According to ML-r2SCAN with hybrid band edges, Ti$_{0.7}$Lu$_{0.3}$O$_{1.85}$ on a GaN substrate (remark: a learned potential made the glass; this method failed a lab check) has an electron tunneling barrier of 0.79 eV.
According to ML-r2SCAN with hybrid band edges, amorphous Y0.5Ti0.5O1.07N0.46 on GaN (remark: a learned potential made the glass; this method failed a lab check) has an electron tunneling barrier of 0.67 eV.
According to ML-r2SCAN with hybrid band edges, amorphous Ta0.8Hf0.2O2.4 on Ge (remark: a learned potential made the glass; this method failed a lab check) has an electron tunneling barrier of 1.77 eV.
According to ML-r2SCAN with hybrid band edges, Hf$_{0.5}$Nd$_{0.5}$O$_{1.27}$N$_{0.32}$ on a 4H-SiC substrate (remark: a learned potential made the glass; this method failed a lab check; 4f levels left out) has an electron tunneling barrier of 0.19 eV.
According to ML-r2SCAN with hybrid band edges, Hf$_{0.8}$Al$_{0.2}$O$_{1.9}$ on a GaN substrate (remark: a learned potential made the glass; this method failed a lab check) has an electron tunneling barrier of 2.03 eV.
According to ML-r2SCAN with hybrid band edges, amorphous Si0.6Al0.4O0.72N0.72 on GaN (remark: a learned potential made the glass; this method failed a lab check) has an electron tunneling barrier of 2.70 eV.
According to ML-r2SCAN with hybrid band edges, Ga$_{0.9}$B$_{0.1}$O$_{1.5}$ on a GaN substrate (remark: a learned potential made the glass; this method failed a lab check) has an electron tunneling barrier of 0.65 eV.
At the ML-r2SCAN with hybrid band edges level, amorphous Mg2Nd2O5 on SiGe (remark: a learned potential made the glass; this method failed a lab check; 4f levels left out) shows an electron tunneling barrier of 2.07 eV.